At the ML-DFT (r2SCAN) level, La3ZrAu12 (P4/mmm) shows a heat of formation of -0.63 eV/atom.

According to ML-r2SCAN+rVV10, the (10-11) surface plane of ordered MoTe0.5Se1.5 (P3m1) has an ionization potential of 5.05 eV.

At the ML-r2SCAN+rVV10 level, amorphous Bi45Se30Te25 (remark: a learned potential made the glass) shows a material density of 6.77 g cm⁻³.

At the ML-DFT (r2SCAN) level, F in Al at 700 K shows a free energy of grain boundary segregation of -0.74 eV.

At the ML-DFT (r2SCAN) level, amorphous 72.4Ta2O5·27.6CaO (remark: a learned potential made the glass) shows an εs of 18.0.

At the ML-r2SCAN with HSE06's shift level, amorphous 81ZrO2·15.5Nb2O5·3.6La2O3 (remark: a learned potential made the glass; this method failed a lab check) shows a predicted Tauc optical gap of 4.46 eV.

According to ML-DFT (r2SCAN), the (001) surface plane of Ti6S2N (I4/mmm) has a γ_surf of 1.31 J m⁻².

At the ML-DFT (r2SCAN) level, Y2CuGaGe2 (Imm2) shows a plasma energy ħω_p of 3.55 eV.

At the ML-DFT-PBEsol level, VTa8 (I4/mmm) shows a shear modulus μ of 59 GPa.

At the ML-HSE06 + SOC level, AlAs/Al0.3125Ga0.6875N on AlN(10−10) (remark: this method failed a lab check) shows a CBO (Al0.3125Ga0.6875N − AlAs) of 0.28 eV.

At the ML-DFT (r2SCAN) level, the (211) surface plane of SmNi3S4 (Pm-3n) shows a γ_surf of 0.81 J m⁻².

At the ML-r2SCAN+rVV10 level, a film of cubic CoCr2O4(111) on cubic BaSnO3(110) (remark: this method failed a lab check) shows a work of separation of 2.27 J m⁻².

At the ML-r2SCAN+rVV10 level, a film of trigonal Ta2C(01-11) on SnSe(100) (Pnma) (remark: this method failed a lab check) shows a work of separation of 1.57 J m⁻².

According to ML-r2SCAN+rVV10, amorphous Hf53Mo39Y8 oxide (remark: a learned potential made the glass) has a material density of 7.07 g cm⁻³.

According to ML-HSE06 + SOC, the In0.1875Ga0.8125As0.5625P0.4375/Al0.25Ga0.75As0.8125Sb0.1875 interface on a (110) GaAs substrate (remark: this method failed a lab check) has a CBO (Al0.25Ga0.75As0.8125Sb0.1875 − In0.1875Ga0.8125As0.5625P0.4375) of 0.18 eV.

At the ML-r2SCAN+rVV10 level, amorphous Si0.72Mg0.18B0.1O0.641N0.753 (remark: a learned potential made the glass) shows a material density of 2.75 g cm⁻³.

According to ML-DFT (r2SCAN), OsB2 on Si(111), with segregated S has an interfacial energy γ of 1.01 J m⁻².

At the ML-r2SCAN+rVV10 level, the (100) surface plane of BaHg3Se4 (P-43m) shows an ionization potential of 5.53 eV.

According to ML-DFT (r2SCAN), Mg2ThO4 (Imma) has a shear modulus μ of 62 GPa.

According to ML-DFT (r2SCAN), Ba2La8Al2Bi2O3 (I4/mmm) has a heat of formation of -1.54 eV/atom.

According to ML-DFT (r2SCAN), the (001) surface plane of scandium monoboride (ScB) (I4/mmm) has an E_vac − EF of 3.40 eV.

At the ML-HSE06 with spin-orbit coupling where it matters, averaged at 300 K level, Ag2InAlSe4 (I-4) shows a direction-averaged hole mass from HSE06 of 0.84 m_e.

According to ML-DFT (r2SCAN), SrThSi3H3N5 (P3m1) has a heat of formation of -1.06 eV/atom.

At the ML-r2SCAN+rVV10 level, the (001) surface of V5Te6 (C2/m) shows a γ_surf of 0.61 J m⁻².

According to ML-DFT (r2SCAN), barium bismuth titanate (BaBi4Ti4O15) (Cm) has an effective mass of electrons of 1.23 m_e.

At the ML-DFT (r2SCAN) level, Ca4PS2Br (P2/m) shows an effective mass of electrons of 0.44 m_e.

At the ML-DFT (r2SCAN) level, amorphous Fe52Na39Ge9 (remark: a learned potential made the glass) shows a ΔE_form of 0.17 eV/atom.

At the ML-r2SCAN with hybrid band edges level, amorphous Y0.6Hf0.4O1.7 on GaAs (remark: a learned potential made the glass; this method failed a lab check) shows a CBO (Y0.6Hf0.4O1.7 − GaAs) of 1.98 eV.

According to ML-DFT (r2SCAN), V2WSe6O2 (Pnc2) has a direction-averaged phonon thermal conductivity of the isotopically pure crystal at 300 K from the Boltzmann transport equation with r2SCAN of 6.0 W/(m K).

According to ML-DD-RSH-CAM, a missing silver atom in AgCuHgZnBr6 (C2) (remark: further charges may be stable) has an ε(0/1-) − Ev of 1.20 eV.

At the ML-r2SCAN+rVV10 level, a bilayer of (BrO)2SO4 (remark: this method failed a lab check) shows a work of separation of 0.209 J m⁻².

According to ML-r2SCAN+rVV10, Sc3GaS2 (Immm) has a heat of formation of -1.66 eV/atom.